Machine-learning estimates, not calculations

surrogate r²SCAN+rVV10 gives pyrochlore Bi<sub>2</sub>Ru<sub>2</sub>O<sub>7</sub>(111)/hexagonal C(0001) an interface separation energy of 0.49 J m⁻².
surrogate r²SCAN+rVV10 gives cubic LaPb<sub>3</sub>(100)/cubic antiperovskite Ca<sub>3</sub>PN(100) (remark: this method failed a lab check: work of separation) an interface separation energy of 1.24 J m⁻².
surrogate r²SCAN+rVV10 predicts that Fm-3m SrS(100) on I-4 ZnIn2Te4(100) has an interface separation energy of 0.31 J m⁻².
surrogate r²SCAN+rVV10 gives fcc Pd(111)/cubic Li<sub>3</sub>Sb(111) (remark: this method failed a lab check: work of separation) an interface separation energy of 1.93 J m⁻².